formula, symmetry, case, method, remark, result
orthorhombic Sr2Si, No. 62, "native Si interstitial, at the chemical potential limit most favorable to the defect", ML-r²SCAN with HSE06 band edges, further charges may be stable, defect formation energy E^f for a mid-gap Fermi level 1.62 eV
Cd3BeSe4, P-43m, "Li on Be's site, in the growth that favours it most", ML-r²SCAN+rVV10 with HSE06 band edges, further charges may be stable, defect formation energy E^f for a mid-gap Fermi level 0.07 eV
cubic Li3VO4, No. 217, "O monovacancy, at the chemical potential limit most favorable to the defect", ML-r²SCAN with HSE06 band edges, further charges may be stable, defect formation energy E^f for a mid-gap Fermi level -0.32 eV
cubic Sc2Si2O7, No. 227, Fe in an interstitial position, "an ML model of the study of a defect (r²SCAN, against HSE06's band edges)", further charges may be stable, "defect formation energy E_f (EF at midgap, most favorable chemical potentials) 4.64 eV"
orthorhombic MgCo2O4, No. 62, "native O interstitial, at the chemical potential limit most favorable to the defect", ML-r²SCAN with HSE06 band edges, further charges may be stable, defect formation energy E^f for a mid-gap Fermi level 3.77 eV
K3AlP2, P-1, "P on Al's site, in the growth that favours it most", ML-r²SCAN+rVV10 with HSE06 band edges, further charges may be stable, defect formation energy E^f for a mid-gap Fermi level 0.63 eV
tetragonal Ca2Ge7O16, No. 117, "As-on-O substitution, at the chemical potential limit most favorable to the defect", ML-r²SCAN with HSE06 band edges, further charges may be stable, defect formation energy E^f for a mid-gap Fermi level 2.46 eV
orthorhombic RbNaTe, No. 62, "native Te interstitial, at the chemical potential limit most favorable to the defect", ML-r²SCAN+rVV10 with HSE06 band edges, further charges may be stable, defect formation energy E^f for a mid-gap Fermi level 1.31 eV